{"formula": "titanite-type CaAlSiO4F", "case": "Ge dopant on a Si site (Ge_Si)", "xc": "ML-r²SCAN with HSE06 band edges", "remark": "further charges may be stable", "ε(+/0) − Ev [eV]": 0.95}
{"formula": "RhCo7Bi7AmO40", "sg": "P1, no. 1", "xc": "ML-r²SCANh", "predicted band gap [eV]": 1.30}
{"formula": "amorphous W67C33 (ρ = 2.449 g/cm³)", "xc": "ML-r²SCAN+rVV10", "remark": "a learned potential made the glass", "Young's modulus [GPa]": 320}
{"formula": "Sr2Ru5B4", "sg": "Fmmm, no. 69", "xc": "ML-r2SCAN", "ωp [eV]": 3.13}
{"formula": "DyFeB4 (104)", "sg": "P2/m, no. 10", "xc": "an ML model of the study of adsorption in HSE06 (starting from r²SCAN's structures)", "Ead of H using HSE06 [eV]": -1.24}
{"formula": "Ac2CrO6", "sg": "C2/c, no. 15", "xc": "ML-r²SCAN+U", "formation energy from the elements [eV/atom]": -3.01}
{"formula": "CaYMg2Ce2Bi2", "sg": "P4/mmm", "xc": "ML-r2SCAN", "shear modulus G [GPa]": 28.7}
{"formula": "bilayer SbSe3", "xc": "ML-r²SCAN+rVV10", "remark": "this method failed a lab check", "interlayer separation energy [J/m2]": 0.317}
{"formula": "InAsO3", "sg": "Pnma, no. 62", "xc": "ML-r²SCAN+rVV10", "formation energy from the elements [eV/atom]": -1.55}
{"formula": "c-BN(110) with a Ru overlayer", "xc": "ML-r²SCAN with HSE06 band edges", "remark": "this method failed a lab check", "n-type SBH [eV]": 3.19}
{"formula": "amorphous 79.2SiO2·16.7ZrO2·4.2Al2O3", "xc": "ML-r²SCAN+rVV10", "remark": "a learned potential made the glass", "formation energy per atom [eV/atom]": -3.07}
{"formula": "face-centered cubic rhodium metal", "case": "isolated Y solute atom", "xc": "ML-r2SCAN", "heat of solution with respect to the pure elemental solute [eV]": -1.12}